# Properties predicted by machine learning for known or invented materials

| crystal | space group | theory | bulk over shear modulus |
|---|---|---|---|
| Sr6YGa(BO3)6 | No. 148 | ML-r²SCAN | 1.83 |